formula  symmetry  theory  predicted VBM–CBM gap [eV]
trigonal NbS3  P31  ML-hybrid DFT (HSE06)  1.1